The numbers that follow are not calculations or measurements: all are machine-learned estimates of what the specified method would give. Some random noise has been added.

Evaluating the pair binding energy (neutral defects, energy cost of separating the pair) for Au_Si-Nbᵢ in diamond cubic silicon with estimated HSE gives 1.9 eV.
Evaluating the binding energy (positive if they attract) (between neutral defects) for a complex of substitutional Li on the Si site and the Fe interstitial (Li(Si)–Fe(i)) in 3C-silicon carbide (F-43m, #216) with estimated HSE gives 4.2 eV.
For reference, the estimated r²SCAN interfacial segregation energy for Hf₂Ga (relaxed from COD 1524524) on SiGe(001) with Al on a host lattice site at the interface (remark: an idealized interface) is -0.5 eV.
In this work, the separation energy per unit area (after relaxation, impurity kept on the side that minimizes the energy) for RuAl(110)/Sr-terminated orthorhombic perovskite-type SrHfO₃(101) with 5.3 atoms of S per square nanometre between film and substrate (remark: not checked against measurements) at the estimated r²SCAN level is 0.4 J/m2.
The estimated HSE value of the interstitial detachment energy (cost of moving the added interstitial far from the cluster, all species neutral) for Si containing the Ni_i defect attached to the MgV complex is 2.5 eV.
If you need the capture energy (drop in energy on adding one neutral interstitial to the neutral cluster) for the complex formed when an extra S atom between lattice sites joins the dopant-decorated vacancy Mg4V in Si, estimated HSE gives 4.4 eV.
